Surrogate-model predictions

* β-Si3N4, substitutional boron on the silicon sublattice next to a silicon vacancy: estimated HSE06 (remark: shallow levels aren't counted) 0/-1 level, VBM-referenced 1.34 eV